Crystal & Symmetry & Case & Method & Remark & Result \\
\hline
In2PbTe4 & No. 66 & (011) slab & ML-r2SCAN+rVV10 & - & VBM depth below vacuum 5.74 eV \\
TaIr/GaAs (110) stack & - & - & ML-r2SCAN with HSE06 band edges & this method failed a lab check & Schottky barrier Φn 0.50 eV \\
Zn2NF & Pna21 & - & ML-r²SCAN & without LO-TO splitting & ω_max(Γ) 783 cm^-1 \\
C5Ti5Zr & No. 12 & (101) slab & ML-r²SCAN & - & electron work function 3.79 eV \\
B2IrO6Y & No. 148 & neutral vacant O site (Va(O)), O-rich conditions & ML-r²SCAN & - & defect formation enthalpy ΔHf 5.36 eV \\
InGa5N4 & C2/m & (31-2) surface & ML-r²SCAN & - & electron work function 4.05 eV \\
K2O6PuYb2 & No. 19 & - & ML-HSE & - & predicted band gap Eg 3.58 eV \\
Bi2HgO2S2 & No. 166 & (0001) slab & ML-r2SCAN+D4 & - & VBM depth below vacuum 5.87 eV \\
I4/mmm TiAl3(001) on P-3m1 HfS2(0001) & - & - & ML-r2SCAN+rVV10 & this method failed a lab check & interface separation energy 1.24 J/m^2 \\
Al2BiSb & R3m & Zr on Sb's site & ML-DD-RSH-CAM & further charges may be stable & (0/+) donor level above the valence band 0.08 eV \\
film of tetragonal NbAs (001) on ε-GaSe (0001) & - & - & ML-r2SCAN+rVV10 & this method failed a lab check & interface separation energy 1.49 J/m^2 \\
PdPtTe4 & No. 10 & - & ML-HSE & - & predicted band gap Eg 0.00 eV \\
CsNaRu2O8 & P-3m1 & - & ML-r²SCAN & - & average electron effective mass 11.8 m0 \\
YPt2 on Si(111), with segregated Bi & - & - & ML-r2SCAN with HSE06 band edges & this method failed a lab check & Schottky barrier Φn 0.51 eV \\
B2O8Si2Sr & No. 2 & (2-10) slab & ML-r2SCAN+rVV10 & - & surface energy 0.92 J/m^2 \\
Ba2MoO5 & No. 62 & (112) slab & ML-r²SCAN & - & r2SCAN-calculated hydrogen adsorption energy ΔE_H -0.41 eV \\